Sn8Gd15SbO32(10-11) surface in R-3m, #166 / ML-r²SCAN / surface energy: 0.73 J/m²
a-SiO2/a-HfO2 interface with La–Zr oxide interlayer (cation ratio 50:50) / ML-r²SCAN (remark: a learned potential made the glass; this method failed a lab check; the HfO2 is largely crystalline) / threshold shift: -0.400 V
YAu4(121) surface in I4/m, #87 / ML-r²SCAN / work function: 4.32 eV
CaZn2Sb2 in P-3m1, #164 / ML-HSE / predicted band gap: 0.33 eV
Ni(OH)Cl(001) surface in Pnma, #62, from the bulk band edges / ML-r2SCAN+U+rVV10 / ionization energy: 6.84 eV
Sr3Ga2P4 in C2/c, #15 / ML-r²SCAN / electronic permittivity by r2SCAN: 8.2
monolayer PtS2/Mo(110) interface / ML-r2SCAN+rVV10 with HSE06 band edges (remark: this method failed a lab check) / electron barrier: 1.30 eV
LiHoW2O8 in P2/c, #13 / ML-HSE / electronic permittivity: 3.90